Estimates, from a fitted model

ML-estimated total thermal conductivity [W/(m K)]:
Sc0.6Yb1.4Si2O7 (No. 12): 4.00
Ir0.41Co0.59O2: 16.1
Ca4Al3GdO10: 2.09
KY(WS4)2: 1.64
La3Al5O12: 6.8
Cu0.88Ag0.1NaTe0.5S1.5: 0.84
CrCuS1.5Te0.5: 1.07
EuNd2Se4 (No. 220): 1.09